GeSb4Se8 (space group F-43m)
functional: ML-r²SCAN+rVV10
estimated a_V (lowest direct gap): 0.92 eV

Sr4GeP4 (space group P-43n)
functional: ML-r²SCAN+rVV10
estimated a_V (lowest direct gap): 1.04 eV

ZnH26C15Se2N14O6 (space group Aea2)
functional: ML-r²SCAN+rVV10
estimated a_V (lowest direct gap): 2.05 eV

MgCoSi2O6 (space group Pbca)
functional: ML-r²SCAN+U
estimated a_V (lowest direct gap): 1.53 eV